Estimates for ideal, clean interfaces

* cubic Li(110)/orthorhombic CrB₄(100) interface: estimated r²SCAN+rVV10 work of separation 3.6 J/m²
* rhombohedral Fe₂O₃(01-12)/monoclinic Nb₂O₅(100) interface: estimated r²SCAN+rVV10 work of separation 2.4 J/m²
* hexagonal Hf(0001)/cubic PdSb₂(111) interface: estimated r²SCAN+rVV10 work of separation 3.2 J/m²
* Ga(010) on YTaO4(−111) (M′-fergusonite structure): estimated r²SCAN+rVV10 (remark: this method failed a lab check: a work of adhesion's change between two substrates) work of separation 0.6 J/m²
* hexagonal Mg(0001)/tetragonal In(101) interface: estimated r²SCAN+rVV10 work of separation 1.1 J/m²
* cubic SrPd₂(111)/hexagonal MoS₂(0001) interface: estimated r²SCAN+rVV10 (remark: this method failed a lab check: work of separation) work of separation 1.2 J/m²
* I4/mmm MoSi2(001) on P-421c Pd4S(001): estimated r²SCAN+rVV10 work of separation 4.5 J/m²
* La(111) on LaInO3(010) (orthorhombic perovskite structure): estimated r²SCAN+rVV10 (remark: this method failed a lab check: a work of adhesion's change between two substrates) work of separation 3.9 J/m²
* hexagonal TiSe(10-10)/cubic ZrRh₃(100) interface: estimated r²SCAN+rVV10 work of separation 3 J/m²
* R-3 ZnSnF6(01-12) on Cmc21 Si2N2O(110): estimated r²SCAN+rVV10 work of separation 1.8 J/m²
* orthorhombic TaNi₃(001)/tetragonal CoPt(001) interface: estimated r²SCAN+rVV10 work of separation 4.3 J/m²
* tetragonal Co₂B(101)/orthorhombic CaAg(010) interface: estimated r²SCAN+rVV10 work of separation 2.4 J/m²
* cubic NiSi₂(111)/monoclinic NbTe₂(20-1) interface: estimated r²SCAN+rVV10 work of separation 0.8 J/m²
* rhombohedral MgTiO₃(0001)/tetragonal BaSe₃(100) interface: estimated r²SCAN+rVV10 work of separation 0.4 J/m²
* tetragonal Pt₂Si(101)/hexagonal PdTe(10-11) interface: estimated r²SCAN+rVV10 work of separation 1.9 J/m²
* P4/mmm MnIr(112) on P-3m1 Ta2C(0001): estimated r²SCAN+rVV10 work of separation 4.9 J/m²
* Al-terminated LiAlO₂(101) (γ-LiAlO2 type)–Sc(0001) interface: estimated r²SCAN+rVV10 (remark: this method failed a lab check: a work of adhesion's change between two substrates) work of separation 2.6 J/m²
* orthorhombic PdGe(101)/hexagonal VP(10-10) interface: estimated r²SCAN+rVV10 work of separation 2 J/m²
* hexagonal Hf(10-10)/orthorhombic BiTaO₄(110) interface: estimated r²SCAN+rVV10 (remark: this method failed a lab check: work of separation) work of separation 3.8 J/m²
* I41/amd ThSiO4(110) on Pna21 MgSiN2(100): estimated r²SCAN+rVV10 work of separation 1.4 J/m²
* 6H SiC(0001)B/hexagonal AlN(0001)B interface: estimated r²SCAN+rVV10 work of separation 3.5 J/m²
* cubic Tl₂PtCl₆(111)/cubic CaF₂(111) interface: estimated r²SCAN+rVV10 work of separation 0.3 J/m²
* hexagonal AlTi₄N₃(0001)/cubic Li₂Se(110) interface: estimated r²SCAN+rVV10 (remark: this method failed a lab check: work of separation) work of separation 1.5 J/m²
* P6322 Ni3N(11-21) on Pm-3m MgAu(110): estimated r²SCAN+rVV10 work of separation 2.8 J/m²